Machine-learning estimates, not calculations

V3B2 (201) (P4/mbm) covered by TiAl (110) (P4/mmm)
functional: ML-predicted r2SCAN+rVV10
work of separation: 4.05 J/m²

ScN (100) (Fm-3m) covered by RuSb2 (101) (Pnnm)
functional: ML-predicted r2SCAN+rVV10
work of separation: 0.89 J/m²

Pnma PtSi(100) on I-42d ZnGeAs2(100)
functional: ML-predicted r2SCAN+rVV10
remark: this method failed a lab check: work of separation
work of separation: 1.86 J/m²

MoSe2 (0001) (P63/mmc) covered by NiSb2 (010) (Pnnm)
functional: ML-predicted r2SCAN+rVV10
remark: this method failed a lab check: work of separation
work of separation: 0.32 J/m²

CaHCl (001) (P4/nmm) covered by Ir (100) (Fm-3m)
functional: ML-predicted r2SCAN+rVV10
remark: this method failed a lab check: work of separation
work of separation: 0.74 J/m²

P-6m2 LiPd(10-11) on I4/m Ti5Se4(100)
functional: ML-predicted r2SCAN+rVV10
work of separation: 1.35 J/m²

Cmcm ScGe2(010) on Pm-3m TmAu(110)
functional: ML-predicted r2SCAN+rVV10
work of separation: 2.45 J/m²

Ag (100) (Fm-3m) covered by NbRu (111) (P4/mmm)
functional: ML-predicted r2SCAN+rVV10
work of separation: 2.87 J/m²

KH (100) (Fm-3m) covered by Cu2HgSiTe4 (001) (I-42m)
functional: ML-predicted r2SCAN+rVV10
work of separation: 0.56 J/m²

BeAl2O4 (100) (olivine structure)/Pb (111) interface
functional: ML-predicted r2SCAN+rVV10
remark: this method failed a lab check: a work of adhesion's change between two substrates
work of separation: 0.84 J/m²

LaInO3 (010) (orthorhombic perovskite structure)/Tl (0001) interface
functional: ML-predicted r2SCAN+rVV10
remark: this method failed a lab check: a work of adhesion's change between two substrates
work of separation: 1.7 J/m²

Fm-3m YH2(111) on P63/mmc VP(10-10)
functional: ML-predicted r2SCAN+rVV10
work of separation: 1.79 J/m²

PtS (110) (P42/mmc) covered by PrB6 (111) (Pm-3m)
functional: ML-predicted r2SCAN+rVV10
remark: this method failed a lab check: work of separation
work of separation: 1.75 J/m²

RuS2 (100) (Pa-3) covered by MgSe (100) (Fm-3m)
functional: ML-predicted r2SCAN+rVV10
work of separation: 1.3 J/m²

ZnCr2O4 (110) (Fd-3m) covered by P2O5 (100) (Pnma)
functional: ML-predicted r2SCAN+rVV10
work of separation: 0.86 J/m²

P63/mcm Zr5Al3C(0001) on P63/mmc LaSeF(0001)
functional: ML-predicted r2SCAN+rVV10
remark: this method failed a lab check: work of separation
work of separation: 1.82 J/m²